Zn(0001) on HfN(001) (rock salt structure) by ML-r2SCAN+rVV10 (remark: this method failed a lab check) → adhesion work (no more than twice the surface energy of the metal) 1.16 J m-2
sinoite-type Si2N2O(110) with a Bi(0001) overlayer by ML-r2SCAN+rVV10 (remark: this method failed a lab check) → adhesion work (no more than twice the surface energy of the metal) 0.52 J m-2
Sn-terminated 211 MAX-type Ti2SnC(0001) with a Ni(111) overlayer by ML-r2SCAN+rVV10 (remark: this method failed a lab check) → adhesion work (no more than twice the surface energy of the metal) 3.17 J m-2
Ru(0001) on Ta2Si(101) (CuAl2 structure) by ML-r2SCAN+rVV10 (remark: this method failed a lab check) → adhesion work (no more than twice the surface energy of the metal) 5.2 J m-2